formula & space group & case & method & surface energy [J/m²] \\
\hline
Sr$_{3}$TiNb$_{4}$O$_{15}$(1 0 0) & #7 & - & ML-r2SCAN meta-GGA & 1.04 \\
Pd$_{5}$Sn$_{2}$(1 0 1) & #62 & - & ML-r2SCAN meta-GGA & 1.27 \\
SrVS$_{3}$(1 1 0) & #36 & - & ML-r2SCAN meta-GGA & 0.35 \\
Y$_{3}$Si$_{5}$ON$_{9}$(1 1 1) & #57 & - & ML-r2SCAN meta-GGA & 2.01 \\
LiAl2InSe4 & I-42m & (102) surface & ML-r2SCAN meta-GGA & 0.34 \\
Tm$_{3}$AlO$_{6}$(11$\bar{2}$0) & #148 & - & ML-r2SCAN meta-GGA & 1.59 \\
TiPtNb$_{4}$(0 0 1) & #140 & - & ML-r2SCAN meta-GGA & 2.45 \\
Ba$_{2}$TiNbO$_{6}$(1 1 0) & #225 & - & ML-r2SCAN meta-GGA & 1.41 \\
Sr4FeSbO8 & Cmmm & (100) surface & ML-r2SCAN meta-GGA & 0.93 \\
Ba2CuWO6 & Fm-3m & (210) surface & ML-DFT (PBEsol) & 0.90 \\
PrNiIn(21$\bar{3}$1) & #189 & - & ML-r2SCAN meta-GGA & 1.13 \\
NaRe$_{2}$O$_{6}$(1 1 3) & #123 & - & ML-r²SCAN+rVV10 & 1.42 \\
Fe$_{2}$AlB$_{2}$ MAB phase(1 3 1) & - & - & ML-r2SCAN meta-GGA & 2.16 \\
YAl2SiSnRh5 & P4/mmm & (001) surface & ML-r2SCAN meta-GGA & 1.35 \\
SrHfNb$_{5}$SiAu(0 0 1) & #42 & - & ML-r2SCAN meta-GGA & 0.68 \\
CaRu2B2 & Fddd & (011) surface & ML-r2SCAN meta-GGA & 1.77 \\